Estimated by a model fitted to DFT

Q: What does ML-HSE06 hybrid DFT give for W on Hf's site next to interstitial Mn in monoclinic HfO2 (P21/c) (remark: shallow levels aren't counted)?
A: The trap level E_t − E_v (+1/+2) is 3.02 eV.

Q: What does surrogate HSE06 hybrid DFT give for interstitial Cu next to interstitial Li in α-quartz SiO2 (P3221) (remark: shallow levels aren't counted)?
A: The trap level E_t − E_v (0/+2) is 4.38 eV.

Task: estimate the ML-predicted HSE06 hybrid DFT result for Ga on In's site next to La on In's site in bixbyite In2O3 (Ia-3) (remark: shallow levels aren't counted).
Answer: trap level E_t − E_v (0/+1) 0.6 eV

Q: What does estimated HSE06 hybrid DFT give for the complex formed by a substitutional As impurity and a substitutional Ag impurity in c-Si (remark: shallow levels aren't counted)?
A: The trap level E_t − E_v (-1/0) is 0.83 eV.

Task: estimate the ML-estimated HSE06 hybrid DFT result for the complex formed by an interstitial Cu atom and Fe substituting for La in hexagonal La2O3 (P-3m1, No. 164) (remark: shallow levels aren't counted).
Answer: trap level E_t − E_v (-3/-2) 5.02 eV

Q: What does ML-estimated HSE06 hybrid DFT give for the complex formed by an interstitial O atom and Mn substituting for Si in β-Si3N4 (remark: shallow levels aren't counted)?
A: The trap level E_t − E_v (-2/-1) is 3.03 eV.

Task: estimate the estimated HSE06 hybrid DFT result for the complex formed by O substituting for N and Ge substituting for B in zinc-blende BN (remark: shallow levels aren't counted).
Answer: trap level E_t − E_v (-2/0) 5.75 eV

Task: estimate the ML-predicted HSE06 hybrid DFT result for the complex formed by an interstitial O atom and B substituting for Ga in α-GaN (remark: shallow levels aren't counted).
Answer: trap level E_t − E_v (0/+1) 0.62 eV

Task: estimate the ML-HSE06 hybrid DFT result for the complex formed by Li substituting for Zr and Ba substituting for Zr in monoclinic ZrO2 (P21/c, No. 14) (remark: shallow levels aren't counted).
Answer: trap level E_t − E_v (-5/-3) 2.71 eV

Task: estimate the surrogate HSE06 hybrid DFT result for the complex formed by an interstitial C atom and Se substituting for Si in zinc-blende Si0.5Ge0.5 (atomically ordered alloy) (remark: shallow levels aren't counted).
Answer: trap level E_t − E_v (+1/+2) 0.07 eV

Task: estimate the surrogate HSE06 hybrid DFT result for Be on Ga's site next to a vacancy of Ga in InGaZnO4 (P2/m) (an ordered alloy) (remark: shallow levels aren't counted).
Answer: trap level E_t − E_v (0/+1) 0.51 eV

Task: estimate the ML-estimated HSE06 hybrid DFT result for Al on W's site next to Mo on W's site in 2H-WSe2 (P63/mmc) (remark: shallow levels aren't counted).
Answer: trap level E_t − E_v (-1/0) 0.24 eV

Task: estimate the ML-HSE06 hybrid DFT result for the complex formed by an interstitial Cl atom and Al substituting for Si in 4H-SiC (remark: shallow levels aren't counted).
Answer: trap level E_t − E_v (-2/0) 2.89 eV

Q: What does ML-predicted HSE06 hybrid DFT give for the complex formed by In substituting for Al and As substituting for O in theta-Al2O3 (remark: shallow levels aren't counted)?
A: The trap level E_t − E_v (-1/0) is 3.19 eV.

Task: estimate the ML-estimated HSE06 hybrid DFT result for the complex formed by W substituting for Hf and Cd substituting for Zr in monoclinic ordered Hf0.5Zr0.5O2 (Pc, No. 7) (atomically ordered alloy) (remark: shallow levels aren't counted).
Answer: trap level E_t − E_v (-3/-2) 4.98 eV

Task: estimate the ML-HSE06 hybrid DFT result for As on O's site next to interstitial N in beta-Ga2O3 (C2/m) (remark: shallow levels aren't counted).
Answer: trap level E_t − E_v (-2/0) 3.37 eV